Estimates, from a fitted model

Columns: ML-estimated Young modulus [GPa]; ML-estimated volume per atom [Å³]
ZrNbCrScVC5 (Fm-3m): 380 10.95
Ba0.92Ni4Sb7.48Sn4.52: 110 23.5
AlNi3N: 190 10.47
Er0.667Yb0.667Lu0.6003Dy0.0667Si2O7: 190 12.62
AsCoTi: 240 13.64
Ag0.57Ge0.43: 69 18.15
HfAsSe: 150 19.76
SrTaCo2Sb2: 110 20.5
PS3: 19 25.3
Zr2.2Ni2Sn0.8: 180 17.18
TiZr4C5: 410 12.64
Ti2.85Mo0.15Zn3C: 220 13.90
Mn0.86W0.14C: 350 8.95
Sc1.8La0.2O3: 230 12.05
K4C3: 18 27.8
Li4I4Bi3AuO18: 57 14.59